Estimated by a model fitted to DFT

Crystal	Method	Remark	Work of separation [J/m²]
tetragonal MoSi₂(110) on top of cubic AlP(110)	ML-estimated r2SCAN+rVV10	this method failed a lab check: work of separation	1.7
tetragonal Cu₂CdSnTe₄(103) on top of cubic NaCl(100)	ML-estimated r2SCAN+rVV10	-	0.2
cubic Ar(111) on top of rhombohedral YOF(0001)	ML-estimated r2SCAN+rVV10	-	0.1
cubic Rh(111) on top of hexagonal Be(10-11)	ML-estimated r2SCAN+rVV10	-	5.2
P-3m1 Ti2O(10-10) on Im-3m Na(110)	ML-estimated r2SCAN+rVV10	-	1.2
trigonal BaZnO₂(10-12) on top of cubic CdSe(100)	ML-estimated r2SCAN+rVV10	-	1.6
Fm-3m LiI(110) on I-42m Cu2CdGeTe4(110)	ML-estimated r2SCAN+rVV10	-	0.5
F-43m BeSe(110) on Cmmm CdUO4(010)	ML-estimated r2SCAN+rVV10	-	0.7
hexagonal Nb₃Se₄(10-10) on top of cubic AlSb(110)	ML-estimated r2SCAN+rVV10	this method failed a lab check: work of separation	0.8
tetragonal Ta₂Si(101) on top of hexagonal NbAu₂(10-10)	ML-estimated r2SCAN+rVV10	-	4.6
Cmcm YGe3(010) on Pm-3m CuAu3(110)	ML-estimated r2SCAN+rVV10	-	3
tetragonal Y₂BiO₂(103) on top of cubic Ag(100)	ML-estimated r2SCAN+rVV10	-	1.3